## Mg17Ca2 (R-3m)
ML-r2SCAN results
ρλ product along the least favorable axis: 19.3 ×10⁻¹⁶ Ω m²

## Pt6ZrSm (P4/mmm)
ML-r2SCAN results
ρλ product along the least favorable axis: 20.6 ×10⁻¹⁶ Ω m²

## InNi2Se2S (Cc)
ML-r2SCAN+rVV10 results
ρλ product along the least favorable axis: 617 ×10⁻¹⁶ Ω m²

## Nb3Ta2BaRbO9 (P4mm)
ML-r2SCAN results
ρλ product along the least favorable axis: 195 ×10⁻¹⁶ Ω m²

## Pt9Ga5Ta4Sr12 (Pmm2)
ML-r2SCAN results
ρλ product along the least favorable axis: 167 ×10⁻¹⁶ Ω m²

## Ag8Ga8In4Zn9 (C2/m)
ML-r2SCAN results
ρλ product along the least favorable axis: 18.3 ×10⁻¹⁶ Ω m²

## BeHfSi (P6_3/mmc)
ML-r2SCAN+rVV10 results
ρλ product along the least favorable axis: 44.1 ×10⁻¹⁶ Ω m²

## InY2LaN (Cmm2)
ML-r2SCAN results
ρλ product along the least favorable axis: 41.1 ×10⁻¹⁶ Ω m²

## Al6Cu3Rh (P3m1)
ML-r2SCAN results
ρλ product along the least favorable axis: 36.1 ×10⁻¹⁶ Ω m²

## Mo6NiTa5 (Immm)
ML-r2SCAN results
ρλ product along the least favorable axis: 14.5 ×10⁻¹⁶ Ω m²

## Zn3Rh3Sb (R-3m)
ML-r2SCAN results
ρλ product along the least favorable axis: 19.0 ×10⁻¹⁶ Ω m²

## Zn2ScYSiGe (I-4m2)
ML-r2SCAN results
ρλ product along the least favorable axis: 23.5 ×10⁻¹⁶ Ω m²

## Al2Ti9Nb (P3m1)
ML-r2SCAN results
ρλ product along the least favorable axis: 34.9 ×10⁻¹⁶ Ω m²

## IrP4 (P2_1/c)
ML-r2SCAN results
ρλ product along the least favorable axis: 47.0 ×10⁻¹⁶ Ω m²

## Co10NiHf2 (Pbam)
ML-r2SCAN results
ρλ product along the least favorable axis: 18.2 ×10⁻¹⁶ Ω m²

## AlCu2Ni5 (I4/mmm)
ML-r2SCAN results
ρλ product along the least favorable axis: 13.8 ×10⁻¹⁶ Ω m²

## GdPtZn (P-62m)
ML-r2SCAN results
ρλ product along the least favorable axis: 24.4 ×10⁻¹⁶ Ω m²

## Sc3CoRu2 (Immm)
ML-r2SCAN results
ρλ product along the least favorable axis: 17.3 ×10⁻¹⁶ Ω m²

## Ga3CuLa2 (Fmmm)
ML-r2SCAN results
ρλ product along the least favorable axis: 26.9 ×10⁻¹⁶ Ω m²

## SnCo3Fe2 (C2/m)
ML-r2SCAN results
ρλ product along the least favorable axis: 15.1 ×10⁻¹⁶ Ω m²

## Ga4Rh2NiCa (R-3m)
ML-r2SCAN results
ρλ product along the least favorable axis: 47.9 ×10⁻¹⁶ Ω m²

## GaZn2Fe (Immm)
ML-r2SCAN results
ρλ product along the least favorable axis: 45.7 ×10⁻¹⁶ Ω m²

## Sn2AgY6 (Immm)
ML-r2SCAN results
ρλ product along the least favorable axis: 81 ×10⁻¹⁶ Ω m²

## YRh5Zn7 (Amm2)
ML-r2SCAN results
ρλ product along the least favorable axis: 27.8 ×10⁻¹⁶ Ω m²

## Cu10HfPd (Pmmm)
ML-r2SCAN results
ρλ product along the least favorable axis: 15.3 ×10⁻¹⁶ Ω m²

## Rh4Sr2Ge3Sb (P-4m2)
ML-r2SCAN results
ρλ product along the least favorable axis: 47.8 ×10⁻¹⁶ Ω m²

## Al3AgNi2 (P4/mmm)
ML-r2SCAN results
ρλ product along the least favorable axis: 11.5 ×10⁻¹⁶ Ω m²

## Zn4Mg2Ba3 (C2/m)
ML-r2SCAN results
ρλ product along the least favorable axis: 34.3 ×10⁻¹⁶ Ω m²

## ScNbGa (P63/mmc)
ML-r2SCAN results
ρλ product along the least favorable axis: 25.9 ×10⁻¹⁶ Ω m²

## V4MgAuN2 (P-6m2)
ML-r2SCAN results
ρλ product along the least favorable axis: 48.5 ×10⁻¹⁶ Ω m²

## YMgV2Ga3Pd3 (Cm)
ML-r2SCAN results
ρλ product along the least favorable axis: 51 ×10⁻¹⁶ Ω m²

## Mn2YGeC (Cmcm)
ML-r2SCAN results
ρλ product along the least favorable axis: 51 ×10⁻¹⁶ Ω m²